Machine-learning estimates, not calculations

According to ML-HSE06, the N_S-Si_W pair in 2H-WS2 (P63/mmc) (remark: shallow levels aren't counted) has a transition level above valence band (0/-1) of 0.22 eV.